Co7In6O19 (space group P-1) was studied in ML-r²SCAN+U, where its ∂E_g/∂p equals -1 meV/GPa.

Within ML-HSE06 + spin-orbit coupling, the junction between Al0.5In0.5As and Ga0.3125Al0.6875Sb on a (001) InAs substrate is found to have an estimated band gap of In0.5Al0.5As of 1.0 eV.